The following values are all machine-learning estimates of the named functional's results, rather than calculations or measurements. Some random noise has been added.

Turning to the TiN(001)/TaN(10-11) (ε-TaN structure) interface after the addition of 6.0 atoms of O per square nanometre (remark: not checked against measurements), the estimated r2SCAN relaxed work of separation amounts to 0.2 J/m².
According to estimated r2SCAN, the work of separation (relaxed, with the impurity staying on whichever surface gives the lower energy) for the Sn(100)-on-Mo2N(100) (anti-anatase structure) interface carrying F at a coverage of 0.80 ML (remark: not checked against measurements) equals 0.3 J/m².
The estimated r2SCAN+rVV10 result for the separation energy per unit area (after relaxation, impurity kept on the side that minimizes the energy) of the Ta(110)/Mn5Si3-type Ti5Si3(10-10) interface after the addition of 2/3 ML of O (remark: this method has passed no lab check, and failed one on pairs that react) is 2.7 J/m².
The estimated r2SCAN data give the film-substrate work of separation (including relaxation, with the impurity remaining on the surface where it is more stable) for the Ce(001)/TaSi2(10-11) (C40 structure) boundary decorated with 3.6 atoms of F per square nanometre (remark: not checked against measurements) as 2.4 J/m2.
For a system consisting of Mo(110) on Mo-ended CuAl2-type Mo2B(001) with a sheet density of 1.6e14 H atoms per cm² where the two meet (remark: not checked against measurements), the estimated r2SCAN impurity-modified work of separation is 4.7 J/m².
Question: For rock salt-type VN(001) covered first with O at an areal density of 13.1 nm^-2 and then with Ag(111) (remark: this method has passed no lab check, and failed one on pairs that react), what is the relaxed work of separation (cost per unit area of detaching the film, with the impurity on the more favourable face) in estimated r2SCAN+rVV10? Answer: 1.05 J/m2.
Within estimated r2SCAN, the interfacial work of separation for the Nb(110)-on-delafossite-type PtCoO2(01-12) interface carrying 1.4e15 atoms/cm² of S (remark: not checked against measurements) comes to about 0.2 J/m2.
If you need the work of adhesion (energy per area to part the interface into relaxed surfaces, leaving the impurity where the energy is lower) for Pt(001)/Li-ended LiAlO2(101) (γ-LiAlO2 structure) with N at a dose of 2.4e14 cm^-2 between film and substrate (remark: not checked against measurements), estimated r2SCAN gives about 0.5 J/m².
Applied to Al3Sc(111) on SiC(11-20) (4H structure) with 8.4 atoms/nm² of C trapped beneath the film (remark: not checked against measurements), estimated r2SCAN gives the work of separation (relaxed separated slabs minus the joined interface, per unit area, with the impurity on its preferred side) as 2.6 J/m².
The estimated r2SCAN result for the work of adhesion (energy per area to part the interface into relaxed surfaces, leaving the impurity where the energy is lower) of the Ce(111)-on-Sr-ended SrHfO3(101) (orthorhombic perovskite structure) interface carrying C at an areal density of 8.3 nm^-2 (remark: not checked against measurements) is about 1.3 J/m2.
The estimated r2SCAN+rVV10 number for the work of separation after relaxation of a film of W(110) on V-ended A15-type V3Si(001) with 10.3 atoms of N per square nanometre at the interface (remark: this method has passed no lab check, and failed one on pairs that react) is 4.1 J/m².
Going by estimated r2SCAN+rVV10, the work of separation (relaxed separated slabs minus the joined interface, per unit area, with the impurity on its preferred side) for the Ir(111)/KCl(001) (rock salt structure) boundary decorated with H at 2/3 monolayer coverage (remark: this method failed a lab check: a work of adhesion's change between two substrates) should be 0.29 J/m2.
For the relaxed work of separation for the Ru(0001)/Hf-ended aluminium diboride-type HfB2(0001) junction incorporating a sheet density of 1.2e15 N atoms per cm² (remark: not checked against measurements), the estimated r2SCAN value is about 1.6 J/m2.
Estimated r2SCAN+rVV10 puts the interfacial work of separation for X1 oxyorthosilicate-type La2SiO5(-101) covered first with Cl at an areal density of 9.0 nm^-2 and then with Mo(110) (remark: this method failed a lab check: a work of adhesion's change between two substrates) at about 0.5 J/m².
